Estimated by a model fitted to DFT

HfO2 [Pca21], W on Hf's site next to Y on Hf's site | ML-predicted HSE06 (remark: shallow levels aren't counted) | E(4-/2-) - E_VBM: 5.27 eV
diamond cubic Si [Fd-3m], Pt_Si–K_i | estimated HSE06 (remark: shallow levels aren't counted) | E(-/0) - E_VBM: 0.95 eV
cubic MgO [Fm-3m], Cr_i diffusion, rock-salt, charge state +2 | ML-estimated r2SCAN | migration barrier: 0.72 eV
alpha-quartz SiO2, Ag_Si–Li_i | ML-estimated HSE06 | E_bind (Ag_Si³⁻ + Li_i⁺ -> (Ag_Si-Li_i)²⁻, positive if bound): 3.37 eV
4H-SiC [P63mc], B_Si–Mg_Si | ML-HSE06 (remark: shallow levels aren't counted) | E(2-/-) - E_VBM: 1.2 eV
rhombohedral Al2O3 [R-3c], vacancy-mediated Li diffusion on the Al sublattice, corundum, charge state -5 | ML-estimated r2SCAN | migration barrier: 2.2 eV
c-BN, O_N–Zr_B | ML-estimated HSE06 (remark: shallow levels aren't counted) | E(0/+) - E_VBM: 3.78 eV
monoclinic ZnGaInO4 [P2/m], Zn_Ga–Zr_Ga, atomically ordered alloy | estimated HSE06 | E_bind (Zn_Ga⁻ + Zr_Ga⁺ -> (Zn_Ga-Zr_Ga)⁰, positive if bound): 0.51 eV